# ML estimates (not first-principles results)

| formula | symmetry | case | method | remark | result |
|---|---|---|---|---|---|
| Ba2RhN | I-42d | - | ML-r2SCAN meta-GGA | - | bulk modulus B0 43 GPa |
| Mg2GeTe4 | Pnma, #62 | (100) facet | ML-r²SCAN+rVV10 | - | VBM depth below vacuum 5.7 eV |
| O8H16Au2N8Ni | C2/m, #12 | - | ML-r²SCAN+rVV10 | - | effective mass of holes 5 m_e |
| amorphous In47Sn27Nb26 oxide | - | - | ML-r²SCAN+rVV10 | a learned potential made the glass | elastic modulus 106 GPa |
| CaIr2P2 | C2/c, #15 | (10-1) facet | ML-r2SCAN meta-GGA | - | E_surf 1.1 J m⁻² |
| La5Ir2Ge | I4/mcm, #140 | - | ML-r2SCAN meta-GGA | - | plasma frequency ωp 2.3 eV |
| HgInPb3Bi | P-6, #174 | (11-22) facet | ML-DFT-LDA | - | E_surf 0.5 J m⁻² |
| I4/mmm Pt2Si(112) on F-43m SiGe(110) | - | - | ML-r²SCAN+rVV10 with HSE06 band edges | this method failed a lab check | n-SBH 0.8 eV |
| Ta2Ag | Fmmm, #69 | (111) facet | ML-r2SCAN meta-GGA | - | E_surf 2.1 J m⁻² |
| Au2Pb/GaN(0001) metal-semiconductor junction | - | - | ML-r²SCAN with HSE06 band edges | this method failed a lab check | n-SBH 0.8 eV |
| tetragonal SnO2(100) on a cubic AlP(110) substrate | - | - | ML-r²SCAN+rVV10 | this method failed a lab check | interfacial work of separation 1.7 J m⁻² |
| Zr10Mn7Si7Sb14 | P2/m, #10 | (31-1) facet | ML-r2SCAN meta-GGA | - | vacuum work function 4.3 eV |
| single-layer PtS2 on a TiC(100) electrode | - | - | ML-r²SCAN+rVV10 with HSE06 band edges | this method failed a lab check | n-SBH 0.7 eV |
| K(110) deposited on TiO2(110) (rutile type) | - | - | ML-r²SCAN+rVV10 | this method failed a lab check | interfacial work of separation 1.5 J m⁻² |
| La3Ga5S9O3 | P4/nmm, #129 | - | ML-r2SCAN meta-GGA | - | CBM effective mass 0.5 m_e |
| amorphous Si0.61Ta0.24Sc0.15O2.045 | - | - | ML-r2SCAN meta-GGA | a learned potential made the glass | ΔE_form -3.0 eV per atom |
| CaSi2/3C-SiC(110) metal-semiconductor junction | - | - | ML-r²SCAN with HSE06 band edges | this method failed a lab check | n-SBH 0.6 eV |
| Zr7TaPt14 | C2/c, #15 | Pt–Zr exchange defect, charge: 0 | ML-r2SCAN meta-GGA | - | formation energy of a pair of neighbouring anti-site defects 2.2 eV |
| ScHf3N5 | Pbam, #55 | - | ML-r2SCAN meta-GGA | - | estimated VBM–CBM gap 0.6 eV |
| Ni/Si(111) metal-semiconductor junction, with interfacial Al | - | - | ML-r²SCAN with HSE06 band edges | this method failed a lab check | n-SBH 0.6 eV |
| NbVZn4Co9Ni9 | P3m1, #156 | (11-21) facet | ML-RPBE | - | RPBE adsorption energy of CO -1.7 eV |
| single-layer GaS on a PdTe2 electrode | - | - | ML-r²SCAN+rVV10 with HSE06 band edges | this method failed a lab check | n-SBH 1.1 eV |
| Mg2SiO4 | Imma, #74 | - | ML-r2SCAN meta-GGA | - | high-frequency relative permittivity 2.9 |
| AgNbO3–KTaO3 heterointerface on a (001) LaAl0.5Ga0.5O3 substrate | - | - | an ML model of a dielectric-dependent hybrid + spin-orbit coupling | this method failed a lab check | conduction band discontinuity ΔEc (positive if higher in KTaO3) 0.6 eV |